Machine-learning estimates for known or invented materials (not simulated directly)

1. HfSnTe7 (space group C2/m): ML-hybrid DFT (HSE06) estimated energy gap 0.06 eV